Rough figures, taken from calculations and perturbed at random.

According to approximate r2SCAN, the three-dimensional migration energy for interstitial Mg (Mgᵢ) diffusion in bixbyite indium oxide (Ia3̄, doubly positive) equals about 1.84 eV.
System: a P_Se-O_Se pair in 2H-tungsten diselenide; functional: approximate r2SCAN; complex binding energy (positive = bound) for O_Se (q = 0) + P_Se (q = 0) -> (O_Se-P_Se) (q = 0): about 0.13 eV.
The approximate PBE0 result for the ε(+/0) − Ev of La on Zr's site next to Si on Hf's site in HfZrO4 (Pc, an ordered alloy) (remark: the host may rearrange around La_Zr–Si_Hf(+1)) is about 1.85 eV.
For the complex binding energy (positive = bound) for neutral pair from neutral constituents for a Vac_Zn-Vac_Te pair in zinc-blende ZnTe (remark: v_Te can rearrange into a lower defect), the approximate HSE06 value is 3.39 eV.
Approximate HSE06 | a Fᵢ-Fᵢ pair in wurtzite gallium nitride (P6₃mc) (remark: the host may rearrange around F_i–F_i(+1)) | ε(+/-) − Ev | about 1.89 eV
